{"formula": "K(110) bonded to Hf-ended orthorhombic perovskite-type SrHfO₃(010)", "xc": "ML-r2SCAN+rVV10", "remark": "this method failed a lab check", "work of separation (WoS) [J/m²]": 0.71}
{"formula": "W(110) bonded to FeB-type TiB(210)", "xc": "ML-r2SCAN+rVV10", "remark": "this method failed a lab check", "work of separation (WoS) [J/m²]": 5.08}
{"formula": "Ag(111) bonded to litharge-type PbO(001)", "xc": "ML-r2SCAN+rVV10", "remark": "this method failed a lab check", "work of separation (WoS) [J/m²]": 0.56}
{"formula": "Sn(100) bonded to thortveitite-type Y₂Si₂O₇(111)", "xc": "ML-r2SCAN+rVV10", "remark": "this method failed a lab check", "work of separation (WoS) [J/m²]": 0.49}
{"formula": "AgMg(110) bonded to orthorhombic perovskite-type NaTaO₃(120)", "xc": "ML-r2SCAN+rVV10", "remark": "this method failed a lab check", "work of separation (WoS) [J/m²]": 0.82}
{"formula": "W(110) bonded to TaN(101̄1) (ε-TaN type)", "xc": "ML-r2SCAN+rVV10", "remark": "this method failed a lab check", "work of separation (WoS) [J/m²]": 4.24}
{"formula": "W(110) bonded to rhenium diboride-type ReB₂(101̄0)", "xc": "ML-r2SCAN+rVV10", "remark": "this method failed a lab check", "work of separation (WoS) [J/m²]": 5.77}
{"formula": "Pd(111) bonded to FeSi-type CoSi(001)", "xc": "ML-r2SCAN+rVV10", "remark": "this method failed a lab check", "work of separation (WoS) [J/m²]": 3.97}
{"formula": "Tl(0001) on VC(110) (rock salt structure)", "xc": "ML-r2SCAN+rVV10", "remark": "this method failed a lab check", "work of separation (WoS) [J/m²]": 1.84}
{"formula": "Ag(001) bonded to scheelite-type CaMoO₄(112)", "xc": "ML-r2SCAN+rVV10", "remark": "this method failed a lab check", "work of separation (WoS) [J/m²]": 0.58}
{"formula": "Pd(111) bonded to Mo-ended tungsten carbide-type MoC(0001)", "xc": "ML-r2SCAN+rVV10", "remark": "this method failed a lab check", "work of separation (WoS) [J/m²]": 5.07}
{"formula": "Cu(001) bonded to Ca-ended orthorhombic perovskite-type CaTiO₃(010)", "xc": "ML-r2SCAN+rVV10", "remark": "this method failed a lab check", "work of separation (WoS) [J/m²]": 0.98}
{"formula": "Na(110) bonded to spinel-type MgGa₂O₄(001)", "xc": "ML-r2SCAN+rVV10", "remark": "this method failed a lab check", "work of separation (WoS) [J/m²]": 0.62}
{"formula": "Fe(110) bonded to tungsten carbide-type MoC(101̄0)", "xc": "ML-r2SCAN+rVV10", "remark": "this method failed a lab check", "work of separation (WoS) [J/m²]": 5.27}
{"formula": "RuAl(110) on WSi2(110) (molybdenum disilicide structure)", "xc": "ML-r2SCAN+rVV10", "remark": "this method failed a lab check", "work of separation (WoS) [J/m²]": 4.47}
{"formula": "Tl(0001) bonded to zircon-type HfSiO₄(100)", "xc": "ML-r2SCAN+rVV10", "remark": "this method failed a lab check", "work of separation (WoS) [J/m²]": 0.47}
{"formula": "Sb(0001) bonded to β-YF3-type YF₃(010)", "xc": "ML-r2SCAN+rVV10", "remark": "this method failed a lab check", "work of separation (WoS) [J/m²]": 0.21}
{"formula": "Pb(111) bonded to olivine-type Mg₂SiO₄(100)", "xc": "ML-r2SCAN+rVV10", "remark": "this method failed a lab check", "work of separation (WoS) [J/m²]": 0.55}
{"formula": "Ag(001) bonded to scheelite-type SrMoO₄(112)", "xc": "ML-r2SCAN+rVV10", "remark": "this method failed a lab check", "work of separation (WoS) [J/m²]": 0.59}
{"formula": "W(110) bonded to C40-type TaSi₂(101̄1)", "xc": "ML-r2SCAN+rVV10", "remark": "this method failed a lab check", "work of separation (WoS) [J/m²]": 4.46}
{"formula": "CuZn(110) bonded to In₂O₃(110) (bixbyite type)", "xc": "ML-r2SCAN+rVV10", "remark": "this method failed a lab check", "work of separation (WoS) [J/m²]": 1.52}
{"formula": "Ta(110) bonded to Ca-ended orthorhombic perovskite-type CaTiO₃(010)", "xc": "ML-r2SCAN+rVV10", "remark": "this method failed a lab check", "work of separation (WoS) [J/m²]": 1.66}
{"formula": "Ti(0001) bonded to ζ-Fe2N-type Mo₂C(110)", "xc": "ML-r2SCAN+rVV10", "remark": "this method failed a lab check", "work of separation (WoS) [J/m²]": 5.21}
{"formula": "Sn(100) bonded to rhombohedral perovskite-type LaAlO₃(101̄4)", "xc": "ML-r2SCAN+rVV10", "remark": "this method failed a lab check", "work of separation (WoS) [J/m²]": 0.75}